- Y2CaGeO6 (P21/c): ML-r²SCAN+U κ_min 1.5 W/(m·K)
- Ca4PdO6 (R-3c): ML-r2SCAN average sound speed v_avg 4.1 km s⁻¹
- Mn2Cr3AgIn2 (Pmmn, #59): ML-r2SCAN DOS at the Fermi level 0.41 per eV per atom
- orthorhombic Mg2SiO4(010) covered by hexagonal AlN(0001)A: ML-r²SCAN+rVV10 minimum distance across the interface d_min 1.8 angstrom
- Pt2Cu (Pnma, #62): ML-r2SCAN rms band velocity at the Fermi level 3.6 ×10⁵ m/s
- MgSc8Pd3Pt3Au3 (I4/mmm, #139): ML-r2SCAN absorption cross section per unit volume of a small sphere in water from 700 to 1350 nm 6.5 μm²/μm³
- HfTi7Si8O28 (C2, #5), temp. 300 K: ML-r²SCAN+U median group velocity of heat-carrying phonons 3.7 km s⁻¹
- Na4Cd5Ge2O11 (Pm, #6): ML-r2SCAN hole–LO-phonon Fröhlich coupling αh 5
- Cr2BiAs2PtO10 (C2/c, #15): ML-r2SCAN maximum magnetic moment on an individual atom 2.6 Bohr magnetons
- C18H12Br2F4P2 (P-1, #2): ML-r²SCAN+rVV10 shifted to the HSE06 gap reciprocal dispersive power 22
- (20-1) Ag4HgZnGe2S8 surface (C2, #5), from the bulk band edges: ML-r2SCAN EA 4.9 eV
- Th3Fe17GePd (I4/mmm, #139): ML-r2SCAN lattice vibrational free energy at 100 K 27 meV atom⁻¹
- ZnMgCrGe2 (I-4m2, #119): ML-r2SCAN maximum ρλ over the transport axes 40 ×10⁻¹⁶ Ω m²
- PtSc7W12O48 (P1, #1), Mn_Pt defect: ML-r²SCAN with HSE06 band edges (remark: further charges may be stable) (+/0) charge transition level below the CBM 2.3 eV
- Al2GaSi4Rh2 (I4/mcm): ML-r2SCAN stiffness coefficient c12 107 GPa
- Ag2CdGeTe3Se (Cm, #8), Sn_Ge defect, optimal growth conditions for forming the defect: ML-r²SCAN+rVV10 with HSE06 band edges (remark: further charges may be stable) formation energy at the VBM for charge state -1 1.4 eV